Approximate values: calculated results with some random noise added.

Note that the approximate HSE06 transition level ε(3+/+) measured down from the CBM for Hf on Si's site next to a vacancy of N in beta-Si3N4 (P63/m) is about 6.04 eV.
In this work, the electron barrier height shift for P substituting for Ge in plane 5 (site 3, 2 Ge and 2 Si neighbors) at the a-Ti0.50(Si,Ge)0.50/Si0.5Ge0.5 interface, sample 22 at the approximate r2SCAN (VASP, unrelaxed, k points: 4) level is about -0.85 eV.
Going by approximate r2SCAN+rVV10, the Wad (unrelaxed) for WS2 monolayer supported on VTe2 should be 0.07 J/m2.
The ΔE vs. main interface site (Ge site, atomic layer 1 of Ge) obtained with approximate r2SCAN for Bi in place of Ge at the interface of GaAs on Ge(001) (1.55×10¹⁴ per cm²) is about 0.0 eV.
Evaluating the E_bind (energy cost of separating the pair) for neutral defects for Ag on Zn's site next to interstitial Li in wurtzite ZnO (P63mc) with approximate HSE06 gives about 2.24 eV.
The approximate HSE06 value of the E_bind (energy cost of separating the pair) for neutral defects for a La_Sr-La_Sr pair in tetragonal SrTiO3 (remark: sensitive to the host's soft mode; the perfect host can distort, which the reference lacks) is about 0.04 eV.
Evaluating the transition level ε(2+/+) measured from the VBM for Ge on C's site next to S on C's site in C (Fd-3m) with approximate r2SCAN gives 2.2 eV.
If approximate r2SCAN (Ansatz, on a learned potential's structure, coarse mesh) is used for a Σ13(134) grain boundary in Mo with a vacancy at the tight site in a 2-fold supercell, the resulting E_seg per defect is 0.10 eV.
According to approximate HSE06, the maximum saddle-point energy of jumps in which the solute moves for In migration by the vacancy mechanism in ZrO2 (P21/c, monoclinic, on Zr's site, paired with a vacancy of Zr, charge -5) (remark: The guest and the vacancy have formal charges of one sign, so they may repel, and be kept together only by the definition) equals 1.68 eV.
For the transition level ε(0/2-) measured from the VBM of an Al_Si-O_N pair in sinoite (Si2N2O) (remark: the host may rearrange around Al_Si–O_N(-2)), approximate PBE0 yields 6.1 eV.
